Surrogate-model predictions for possibly hypothetical materials (not calculations):

Calculations on amorphous Al47Si32V21 oxide with an ML model of a learned potential yield a mass per unit volume of 2.76 g/cc.